amorphous SiO2/crystalline Mo3TaN4 interface
functional: ML-DFT-r2SCAN
remark: a learned potential made the glass
unrelaxed work of separation: 0.95 J/m²

amorphous Al2O3/Zr3Ni interface, interfacial oxygen 4.5 nm⁻²
functional: ML-DFT-r2SCAN
remark: a learned potential made the glass
unrelaxed work of separation: 3.02 J/m²